Machine-learning estimates, not calculations

We ran ML-predicted r2SCAN+rVV10 on Fm-3m PtIn2(111) on Cmcm ZrTe5(010) and found that its work per unit area to separate the interface into two free surfaces is 0.52 J/m2. We ran ML-predicted r2SCAN+rVV10 on NdCd (111) on an YB12 (111) substrate and found that its work per unit area to separate the interface into two free surfaces is 3.75 J/m2. When I41md NbAs(001) on Pm-3m KMgF3(100) is calculated with ML-predicted r2SCAN+rVV10 (remark: this method failed a lab check: work of separation), the work per unit area to separate the interface into two free surfaces is 0.68 J/m2. When Ta (100) on a ZnWO4 (110) substrate is calculated with ML-predicted r2SCAN+rVV10 (remark: this method failed a lab check: work of separation), the work per unit area to separate the interface into two free surfaces is 3.47 J/m2. We ran ML-predicted r2SCAN+rVV10 on TlI (010) on a CdSiAs2 (110) substrate and found that its work per unit area to separate the interface into two free surfaces is 0.29 J/m2. When Fd-3m LaPt2(110) on Pbcn CaNb2O6(100) is calculated with ML-predicted r2SCAN+rVV10 (remark: this method failed a lab check: work of separation), the work per unit area to separate the interface into two free surfaces is 1.75 J/m2. When ThRh3 (100) on a Ti3Al (0001) substrate is calculated with ML-predicted r2SCAN+rVV10, the work per unit area to separate the interface into two free surfaces is 5.68 J/m2. When CuAl2 (211) on an ε-GaSe (0001) substrate is calculated with ML-predicted r2SCAN+rVV10 (remark: this method failed a lab check: work of separation), the work per unit area to separate the interface into two free surfaces is 0.43 J/m2. When Ru (0001) on a BaCO3 (100) substrate is calculated with ML-predicted r2SCAN+rVV10 (remark: this method failed a lab check: work of separation), the work per unit area to separate the interface into two free surfaces is 0.91 J/m2. When Gd2BiO2 (101) on a TiSi2 (021) (Cmcm) substrate is calculated with ML-predicted r2SCAN+rVV10, the work per unit area to separate the interface into two free surfaces is 1.5 J/m2. When ZrC (100) on a ScPt (110) substrate is calculated with ML-predicted r2SCAN+rVV10, the work per unit area to separate the interface into two free surfaces is 2.18 J/m2. When SrF2 (110) on a BiInO3 (010) substrate is calculated with ML-predicted r2SCAN+rVV10, the work per unit area to separate the interface into two free surfaces is 0.85 J/m2.